Note: every value here is a machine-learned estimate of the named method's result; none was calculated or measured. Some random noise has been added.

The surrogate r²SCAN prediction for the relaxed work of separation (cost per unit area of detaching the film, with the impurity on the more favourable face) of a film of Ag(111) on Si2N2O(010) with Si impurities at 2.3e14 cm⁻² at the interface (remark: not checked against measurements) is 1.0 J m-2.
Evaluating the relaxed work of separation (cost per unit area of detaching the film, with the impurity on the more favourable face) for Ce(111) bonded to C54-type TiSi2(111) with N at an areal density of 8.2 nm^-2 in between (remark: this method has passed no lab check, and failed one on pairs that react) with surrogate r2SCAN+rVV10 gives 1.5 J m-2.
Within the surrogate r²SCAN approximation, the interfacial work of separation for NbC(001) covered first with O at an areal density of 6.0 nm^-2 and then with Mo(110) (remark: not checked against measurements) takes the value 0.86 J m-2.
The surrogate r2SCAN+rVV10 functional places the relaxed separation work (lower of the values for leaving the impurity on the film or on the substrate) for the Sr(111)/V2C(111) junction incorporating a sheet density of 1.1e15 B atoms per cm² (remark: this method has passed no lab check, and failed one on pairs that react) at about 2.7 J m-2.
Result for W(110) deposited over 3.7 O atoms per square nanometre on α-cristobalite-type SiO2(101) (remark: this method failed a lab check: a work of adhesion's change between two substrates), surrogate r2SCAN+rVV10 level, interfacial work of separation (both surfaces relaxed, impurity retained by the one that binds it more strongly): 0.4 J m-2.
The relaxed work of separation (cost per unit area of detaching the film, with the impurity on the more favourable face) that surrogate r2SCAN+rVV10 assigns to the Cu3Au(111)/IrO2(101) interface after the addition of Si at a coverage of 1/2 ML (remark: this method has passed no lab check, and failed one on pairs that react) is about 2.24 J m-2.
The surrogate r2SCAN+rVV10 functional places the work of separation (relaxed separated slabs minus the joined interface, per unit area, with the impurity on its preferred side) for the Cu(001)/B-terminated TiB2(0001) interface with Cl impurities at 7.6e14 cm⁻² (remark: this method has passed no lab check, and failed one on pairs that react) at 0.5 J m-2.
Note on the Ni(001)/corundum-type Al2O3(11-20) interface with F at a dose of 4.2e14 cm^-2 (remark: this method failed a lab check: a work of adhesion's change between two substrates): relaxed interfacial work of separation with surrogate r2SCAN+rVV10 is about 2.2 J m-2.
The value we adopt for the surrogate r²SCAN work of adhesion (energy per area to part the interface into relaxed surfaces, leaving the impurity where the energy is lower) of the Cu(001)-on-MoSi2(001) interface carrying an amount of B equivalent to 3/4 ML (remark: not checked against measurements) is 2.6 J m-2.
The surrogate r²SCAN functional places the relaxed work of adhesion for a layer of Pd(001) on a substrate of baddeleyite-type ZrO2(-111) with 1.4e15 atoms/cm² of B sandwiched between them (remark: not checked against measurements) at about 1.0 J m-2.
Note on a layer of NiAl(110) on a substrate of ThO2(111) with 3.2e14 atoms/cm² of N sandwiched between them (remark: this method failed a lab check: a work of adhesion's change between two substrates): work of separation with surrogate r2SCAN+rVV10 is 1.20 J m-2.
Based on surrogate r²SCAN, the work of adhesion (energy per area to part the interface into relaxed surfaces, leaving the impurity where the energy is lower) for LaScO3(010) covered first with N at a coverage of 1/2 ML and then with Ti(0001) (remark: not checked against measurements) is estimated at 2.3 J m-2.
Density functional theory with surrogate r2SCAN+rVV10 puts the relaxed film-substrate work of separation for Cu(111) bonded to RuO2(110) with C at 0.40 monolayer coverage in between (remark: this method has passed no lab check, and failed one on pairs that react) at 2.14 J m-2.
The surrogate r2SCAN+rVV10 functional places the interfacial work of separation (both surfaces relaxed, impurity retained by the one that binds it more strongly) for an overlayer of V(110) on NaF(001) with Al at a dose of 3.2e14 cm^-2 at the buried interface (remark: this method failed a lab check: a work of adhesion's change between two substrates) at about 0.59 J m-2.
[surrogate r²SCAN] The relaxed film-substrate work of separation for the Be(0001)/Nb-terminated NbB2(0001) interface with 8.6e14 atoms/cm² of S (remark: not checked against measurements) is 0.32 J m-2.
Here the relaxed separation energy per unit area for Ni(111) on VN(110) with O impurities at 3.4e14 cm⁻² between them (remark: not checked against measurements) is given by surrogate r²SCAN as about 1.9 J m-2.
